# ML estimates for possibly hypothetical materials (not simulated directly)

Within ML-r2SCAN+rVV10 on a learned potential's paths, S migration by the vacancy mechanism in Cd6Bi2Se9S6 (P-1) (charge: -2, path: the easiest) is found to have a diffusion barrier of 1.2 eV.
Within ML-r2SCAN on a learned potential's paths, Sr migration by the vacancy mechanism in SrAg3Ge (P4/nmm) (path: the easiest) is found to have a diffusion barrier of 1.5 eV.
Within ML-HSE06 on a learned potential's paths, interstitial K (Kᵢ) diffusion in C₆H₅Cl₃KNO₅Ru (P1̄) (ion charge: 2, path: the easiest) is found to have a diffusion barrier of 0.5 eV.
Within ML-r2SCAN on a learned potential's paths, vacancy-mediated Ga self-diffusion in LaGa₂ (Fd3̄m) (path: the easiest) is found to have a diffusion barrier of 0.6 eV.
Interstitial Ga (Gaᵢ) diffusion in Ca₃Ga₃P₃N₁₀ (C2/m) (ion charge: 3, path: the easiest) was studied in ML-r2SCAN on a learned potential's paths, where its diffusion barrier equals 0.7 eV.
Fe migration by the vacancy mechanism in FeSr2 (I4/mcm) (path: the easiest) was studied in ML-r2SCAN on a learned potential's paths, where its diffusion barrier equals 0.9 eV.
Vacancy-mediated Ca self-diffusion in CaI₂·6H₂O (P321) (ion charge: 2, path: the easiest) was studied in ML-r2SCAN+rVV10 on a learned potential's paths, where its diffusion barrier equals 1.5 eV.
N migration by the vacancy mechanism in In6Ga9AsN16 (Cm) (charge: -3, path: the easiest) was studied in ML-r2SCAN on a learned potential's paths, where its diffusion barrier equals 1.7 eV.